| crystal | symmetry | functional | remark | result |
|---|---|---|---|---|
| BaSn0.25Ti0.75O3/SrZr0.5Sn0.5O3 on BaSn0.5Ge0.5O3(001) | - | an ML model of a dielectric-dependent hybrid with spin–orbit coupling | this method failed a lab check | barrier height for electrons going from BaSn₀.₂₅Ti₀.₇₅O₃ to SrZr₀.₅Sn₀.₅O₃ 2.73 eV |
| amorphous Se83Sn17 oxide | - | ML-r2SCAN+rVV10 | a learned potential made the glass | E 41.6 GPa |
| MnCu₂Ir₅(001) surface | Fmmm, orthorhombic | an ML model of the study of adsorption in HSE06+D4 (starting from r2SCAN's structures) | - | energy of adsorption of hydrogen from D4-corrected HSE06 -0.64 eV |
| amorphous SiO2/HfO2 with an oxide layer of 75% P and 25% Ga | - | ML-r²SCAN | a learned potential made the glass; this method failed a lab check; the HfO2 is largely crystalline | Vt shift -0.298 V |
| amorphous Ni52H48 at 2.080 g/cm³ | - | ML-r2SCAN+rVV10 | a learned potential made the glass | E 123 GPa |
| Sc₄As₃P | Cmmm, orthorhombic | ML-r²SCAN | - | modulus of rigidity (G) 64 GPa |
| amorphous Ti62Hf27Nb11 oxide | - | ML-r2SCAN+rVV10 | a learned potential made the glass | E 125 GPa |
| In₂WO₆ | P2₁2₁2₁, orthorhombic | ML-r2SCAN+rVV10 | - | estimated energy gap 3.22 eV |